Estimates for ideal, clean interfaces

At the surrogate r²SCAN+rVV10 level, an I4₁/amd Sn (101)/Cmc2₁ MoP₂ (111) stack shows a separation work of 1.54 J/m².
At the surrogate r²SCAN+rVV10 level, a Pm3̄m LaCd (100)/Pbam Y₄C₅ (110) stack shows a separation work of 1.82 J/m².
At the surrogate r²SCAN+rVV10 level, a P6̄2m Pd₂Ge (101̄0)/Immm V₃B₄ (001) stack shows a separation work of 3.89 J/m².
According to surrogate r²SCAN+rVV10, a Fm3̄m Cu (111)/Fd3̄m ScNi₂ (111) stack has a separation work of 3.94 J/m².
According to surrogate r²SCAN+rVV10, a P4/mbm V₃B₂ (100)/Pnma SrTa₂O₆ (100) stack (remark: this method failed a lab check: work of separation) has a separation work of 2.07 J/m².
According to surrogate r²SCAN+rVV10, a Fm3̄m Co₂FeSi (100)/Pm3̄m RbCaF₃ (100) stack (remark: this method failed a lab check: work of separation) has a separation work of 0.91 J/m².
At the surrogate r²SCAN+rVV10 level, a Fm3̄m Ag (100)/Pm3̄m HoTl (111) stack shows a separation work of 1.87 J/m².
At the surrogate r²SCAN+rVV10 level, a P4/mmm FeNi (100)/I4₁/amd Mo₂N (001) stack shows a separation work of 3.64 J/m².
According to surrogate r²SCAN+rVV10, a Pm3̄m PrMg (100)/Fm3̄m TaC (100) stack has a separation work of 2.16 J/m².
According to surrogate r²SCAN+rVV10, a P2₁/c MoO₂ (101̄)/R3̄m RbLuO₂ (0001) stack (remark: this method failed a lab check: work of separation) has a separation work of 0.67 J/m².
At the surrogate r²SCAN+rVV10 level, a Pbcn W₂C (101)/P4/mmm NbIr (110) stack shows a separation work of 5.25 J/m².
At the surrogate r²SCAN+rVV10 level, a P6₃/mmc CuS (0001)/Fm3̄m K₂PtCl₆ (111) stack (remark: this method failed a lab check: work of separation) shows a separation work of 0.56 J/m².
According to surrogate r²SCAN+rVV10, a Pnma SrCaGe (001)/P4₂/mnm SnO₂ (100) stack has a separation work of 1.91 J/m².
According to surrogate r²SCAN+rVV10, Cmcm YSi(111) on P21/m ZrSe3(001) (remark: this method failed a lab check: work of separation) has a separation work of 1.14 J/m².
According to surrogate r²SCAN+rVV10, Im-3m Fe(110) on P6/mmm AlB2(10-11) has a separation work of 4.54 J/m².
At the surrogate r²SCAN+rVV10 level, a Pmmn Ag₃Sn (100)/Cmcm Pd₃Te₂ (010) stack shows a separation work of 1.7 J/m².
At the surrogate r²SCAN+rVV10 level, a Fd3̄m Fe₃O₄ (100)/P6̄m2 ZrTe (101̄0) stack shows a separation work of 0.76 J/m².
At the surrogate r²SCAN+rVV10 level, a Pm3̄m LaPd₃ (110)/P6₃/mcm Zr₅Si₃ (101̄1) stack shows a separation work of 3.65 J/m².
According to surrogate r²SCAN+rVV10, a Pm3̄m SrHg (100)/P6̄m2 NbN (101̄0) stack has a separation work of 2.21 J/m².
According to surrogate r²SCAN+rVV10, an I4/mcm Cr₅B₃ (101)/P6₃/mmc Mg (0001) stack has a separation work of 2.94 J/m².
At the surrogate r²SCAN+rVV10 level, a Pnma Ca₂Sn (100)/P3̄m1 Nd₂O₂Se (0001) stack shows a separation work of 0.86 J/m².
At the surrogate r²SCAN+rVV10 level, a Cmcm HfTe₅ (021)/P6₃/mmc Ta₃AlC₂ (0001) stack shows a separation work of 2.33 J/m².
At the surrogate r²SCAN+rVV10 level, a Fm3̄m SrO (100)/P2₁ HfZrO₄ (001) [ferroelectric hafnia (100)] stack shows a separation work of 1.41 J/m².
According to surrogate r²SCAN+rVV10, CuPd(110) on HfSiO4(101) (zircon structure) (remark: this method failed a lab check: a work of adhesion's change between two substrates) has an ideal work of separation (W_sep) of 1.31 J/m².
According to surrogate r²SCAN+rVV10, a Fm3̄m Fe₃Al (100)/Fm3̄m VH₂ (110) stack has a separation work of 4.21 J/m².
According to surrogate r²SCAN+rVV10, a R3̄m Bi₃Se₄ (0001)/P6/mmm YCo₅ (0001) stack has a separation work of 2.1 J/m².
At the surrogate r²SCAN+rVV10 level, a P6̄m2 WC (101̄0)/Pnma BaCeO₃ (010) stack (remark: this method failed a lab check: work of separation) shows a separation work of 1.52 J/m².
According to surrogate r²SCAN+rVV10, a R3c BiAlO₃ (112̄0)/Fm3̄m Li₂Te (110) stack has a separation work of 0.96 J/m².
At the surrogate r²SCAN+rVV10 level, a Pnma PdSi (011)/P6₃/mmc Lu (101̄0) stack shows a separation work of 4.11 J/m².
According to surrogate r²SCAN+rVV10, a Fm3̄m Cu (110)/R3̄m KPrS₂ (101̄4) stack (remark: this method failed a lab check: work of separation) has a separation work of 0.99 J/m².
According to surrogate r²SCAN+rVV10, a Cmcm CrB (111)/Fd3̄m YNi₂ (100) stack has a separation work of 3.84 J/m².
According to surrogate r²SCAN+rVV10, I-42d CuInTe2(110) on R-3m RbTmS2(10-14) has a separation work of 0.49 J/m².